ML estimates (not calculations):

With ML-r²SCAN+rVV10, we obtain for InGaO3(0001) (P63/mmc) grown on CuGaO2(01-12) (R-3m) (remark: this method failed a lab check) a work of separation of 1.15 J m⁻². With ML-r²SCAN+rVV10, we obtain for MgAl2O4(100) (Fd-3m) grown on BaTe(100) (Fm-3m) (remark: this method failed a lab check) a work of separation of 1.09 J m⁻². Calculations on Ti3SiC2(0001) (P63/mmc) grown on Ba2ZrO4(110) (I4/mmm) with ML-r²SCAN+rVV10 (remark: this method failed a lab check) yield a work of separation of 2.22 J m⁻². With ML-r²SCAN+rVV10, we obtain for KMgF3(100) (Pm-3m) grown on SmRh(110) (Pm-3m) (remark: this method failed a lab check) a work of separation of 1.00 J m⁻². Calculations on Sr(10-10) (P63/mmc) grown on TaP(001) (I41md), coincidence cell 2 with ML-r²SCAN+rVV10 (remark: this method failed a lab check) yield a work of separation of 2.31 J m⁻². With ML-r²SCAN+rVV10, we obtain for Na(100) (Im-3m) grown on Bi2Se3(0001) (R-3m) (remark: this method failed a lab check) a work of separation of 0.96 J m⁻². Calculations on Cr2AlC(0001) (P63/mmc) grown on GaSe(0001) (P-6m2) with ML-r²SCAN+rVV10 (remark: this method failed a lab check) yield a work of separation of 1.39 J m⁻². With ML-r²SCAN+rVV10, we obtain for F-43m GaAs(110) on I4/m Ba2CaWO6(001) (remark: this method failed a lab check) a work of separation of 0.80 J m⁻². Calculations on CaO(100) (Fm-3m) grown on SnO2(110) (P42/mnm), coincidence cell 2 with ML-r²SCAN+rVV10 (remark: this method failed a lab check) yield a work of separation of 0.76 J m⁻². Calculations on HfN(100) (Fm-3m) grown on TiNiSn(100) (F-43m) with ML-r²SCAN+rVV10 (remark: this method failed a lab check) yield a work of separation of 2.51 J m⁻². With ML-r²SCAN+rVV10, we obtain for Fm-3m CoSi2(111) on Pnma YScO3(100) (remark: this method failed a lab check) a work of separation of 1.76 J m⁻². Calculations on Na(110) (Im-3m) grown on AlGaN2(010) (Pmc21) [wurtzite (10-10)] with ML-r²SCAN+rVV10 (remark: this method failed a lab check) yield a work of separation of 1.13 J m⁻². Calculations on BaB2Se6(001) (Cmce) grown on BiVO4(110) (C2/c) with ML-r²SCAN+rVV10 (remark: this method failed a lab check) yield a work of separation of 0.31 J m⁻². Calculations on Ti3Al(0001) (P63/mmc) grown on MgSiN2(100) (Pna21) with ML-r²SCAN+rVV10 (remark: this method failed a lab check) yield a work of separation of 3.06 J m⁻². Calculations on CaF2(110) (Fm-3m) grown on SrCO3(001) (Pnma) with ML-r²SCAN+rVV10 (remark: this method failed a lab check) yield a work of separation of 0.95 J m⁻². With ML-r²SCAN+rVV10, we obtain for Ta2AlC(0001) (P63/mmc) grown on Ni3S2(10-11) (R32), coincidence cell 3 (remark: this method failed a lab check) a work of separation of 3.65 J m⁻². With ML-r²SCAN+rVV10, we obtain for TaMoN(001) (P4/nmm) grown on SiO2(01-11) (P3221), coincidence cell 2 (remark: this method failed a lab check) a work of separation of 1.81 J m⁻². Calculations on Cmcm YGe3(010) on Fm-3m CaO(100) with ML-r²SCAN+rVV10 (remark: this method failed a lab check) yield a work of separation of 0.97 J m⁻². With ML-r²SCAN+rVV10, we obtain for SrCN2(11-20) (R-3m) grown on Ho2O2Se(0001) (P-3m1) (remark: this method failed a lab check) a work of separation of 0.85 J m⁻². Calculations on Zr5Si3(0001) (P63/mcm) grown on Bi2MgO6(110) (P42/mnm) with ML-r²SCAN+rVV10 (remark: this method failed a lab check) yield a work of separation of 6.50 J m⁻². Calculations on SrTiO3(100) (Pm-3m) grown on CuAlS2(101) (I-42d) with ML-r²SCAN+rVV10 (remark: this method failed a lab check) yield a work of separation of 1.05 J m⁻². With ML-r²SCAN+rVV10, we obtain for AlF3(01-12) (R-3c) grown on TmNiSb(100) (F-43m) (remark: this method failed a lab check) a work of separation of 0.81 J m⁻². With ML-r²SCAN+rVV10, we obtain for CaTiO3(100) (Pnma) grown on Cu(110) (Fm-3m), coincidence cell 3 (remark: this method failed a lab check) a work of separation of 1.26 J m⁻². Calculations on NiSi2(111) (Fm-3m) grown on CaHI(001) (P4/nmm) with ML-r²SCAN+rVV10 (remark: this method failed a lab check) yield a work of separation of 0.24 J m⁻².